Learned estimates of DFT results for possibly hypothetical materials

Calculations on LuNiAl2 (Cmcm, No. 63) with ML-DFT-r2SCAN yield a site magnetic moment (max.) of 0.108 μB.
With ML-DFT-r2SCAN, we obtain for LiBaAgGeSe4 (I-4, No. 82) an energy offset between the first and second valence bands of 1.122 eV.